crystal	functional	remark	result
CaSnO3/NaNb0.75Sb0.25O3, strained to SrTiO3 (001)	an ML model of a dielectric-dependent hybrid+SOC	this method failed a lab check	CBM of NaNb0.75Sb0.25O3 relative to CaSnO3 -1.00 eV
β-Al0.25In0.5Ga1.25O3/β-In0.5Ga1.5O3, strained to β-Ga2O3 (001)	an ML model of a dielectric-dependent hybrid+SOC	this method failed a lab check	CBM of β-In0.5Ga1.5O3 relative to β-Al0.25In0.5Ga1.25O3 -0.14 eV
β-Al1.25In0.25Ga0.5O3/β-Al1.25Ga0.75O3, strained to β-Al0.25Ga1.75O3 (−201)	an ML model of a dielectric-dependent hybrid+SOC	this method failed a lab check	CBM of β-Al1.25Ga0.75O3 relative to β-Al1.25In0.25Ga0.5O3 0.26 eV
β-Al0.25Ga1.75O3/β-Ga2O3, strained to β-Al0.25In0.25Ga1.5O3 (010)	an ML model of a dielectric-dependent hybrid+SOC	this method failed a lab check	CBM of β-Ga2O3 relative to β-Al0.25Ga1.75O3 -0.23 eV
PbHfO3/BiInO3 on PbZrO3(001)	an ML model of a dielectric-dependent hybrid+SOC	this method failed a lab check	CBM of BiInO3 relative to PbHfO3 -0.05 eV
PbTiO3/La0.5Bi0.5ScO3, strained to SrTiO3 (001)	an ML model of a dielectric-dependent hybrid+SOC	this method failed a lab check	CBM of La0.5Bi0.5ScO3 relative to PbTiO3 1.15 eV
BiScO3/Sr0.5Pb0.5Hf0.5Ti0.5O3, strained to SrZr0.25Ti0.75O3 (001)	an ML model of a dielectric-dependent hybrid+SOC	this method failed a lab check	CBM of Sr0.5Pb0.5Hf0.5Ti0.5O3 relative to BiScO3 -0.12 eV
β-In0.25Ga1.75O3/β-Al1.25In0.5Ga0.25O3, strained to β-Al0.75In0.25GaO3 (010)	an ML model of a dielectric-dependent hybrid+SOC	this method failed a lab check	CBM of β-Al1.25In0.5Ga0.25O3 relative to β-In0.25Ga1.75O3 0.64 eV
LaSc0.25Lu0.75O3/NaNbO3, strained to KSbO3 (001)	an ML model of a dielectric-dependent hybrid+SOC	this method failed a lab check	CBM of NaNbO3 relative to LaSc0.25Lu0.75O3 -3.43 eV
β-In0.25Ga1.75O3/β-Al0.75Ga1.25O3 on β-AlGaO3(001)	an ML model of a dielectric-dependent hybrid+SOC	this method failed a lab check	CBM of β-Al0.75Ga1.25O3 relative to β-In0.25Ga1.75O3 0.93 eV
Na0.5Ag0.5TaO3/NaSbO3, strained to PbSnO3 (001)	an ML model of a dielectric-dependent hybrid+SOC	this method failed a lab check	CBM of NaSbO3 relative to Na0.5Ag0.5TaO3 -1.68 eV
β-Al0.25In0.5Ga1.25O3/β-Al1.25In0.25Ga0.5O3 on β-Al0.25In0.25Ga1.5O3(010)	an ML model of a dielectric-dependent hybrid+SOC	this method failed a lab check	CBM of β-Al1.25In0.25Ga0.5O3 relative to β-Al0.25In0.5Ga1.25O3 1.00 eV